Surrogate-model predictions

cubic yttrium(III) oxide, Clᵢ-Ag_Y associate by ML-predicted HSE06 (remark: shallow levels aren't counted) → (-/0) charge transition level above the VBM 1.74 eV